Machine-learning estimates for possibly hypothetical materials (not calculations)

When the InGaAs (75% In)/Al0.25Ga0.75As0.25Sb0.75 interface grown on GaSb(001) is calculated with ML-HSE06 + SOC (remark: this method failed a lab check), the electron barrier from the first layer into the second is 0.82 eV.
We ran ML-r2SCAN meta-GGA on Ca2ZrZnSe3O2 (space group R3, No. 146) and found that its estimated band gap is 2.12 eV.
We ran an ML model of a dielectric-dependent hybrid + SOC on the PbZr0.5Ge0.5O3/NaNbO3 interface grown on GdScO3(001) (remark: this method failed a lab check) and found that its electron barrier from the first layer into the second is -0.73 eV.
When Pd(110)/monolayer GeSe is calculated with ML-r2SCAN+rVV10 with HSE06 band edges (remark: this method failed a lab check), the electron barrier is 1.00 eV.
We ran ML-r2SCAN meta-GGA on amorphous 32.1Y2O3·47.3SiO2·9.9Al2O3·10.7La2O3 (remark: a learned potential made the glass) and found that its formation energy is -3.46 eV/atom.
We ran ML-r2SCAN with HSE06 band edges on the Cr vacancy in LaPrCr2O6 (space group Pmc2_1, No. 26) (at the defect's most favorable μ limit) (remark: further charges may be stable) and found that its formation energy with Fermi level in mid gap is 0.82 eV.
We ran ML-r2SCAN+rVV10 with HSE06 band edges on a film of cubic ScPtSb(110) on double perovskite Ca3WO6(010) and found that its valence offset (film less substrate) is 4.14 eV.
When a tetragonal HgCdTe2(001) [zincblende (100)]/cubic CaO(100) stack is calculated with ML-r2SCAN+rVV10 (remark: this method failed a lab check), the work of separation is 0.41 J/m².
We ran ML-r2SCAN with HSE06 band edges on Pd vacancy in PdRe2O8 (space group P-4) (remark: further charges may be stable) and found that its transition level above valence band (+1/0) is 0.52 eV.
When Cr(110) on KBr(110) is calculated with ML-r2SCAN+rVV10 (remark: this method failed a lab check), the work of separation is 0.61 J/m².
We ran ML-r2SCAN meta-GGA on a (211)-oriented surface of ZrNiB4 (space group Pbam, No. 55) and found that its work function is 4.44 eV.
We ran ML-r2SCAN+rVV10 on P-6m2 ZrTe(11-20) on Pnma Sb2S3(101), fit 2 (remark: this method failed a lab check) and found that its work of separation is 1.36 J/m².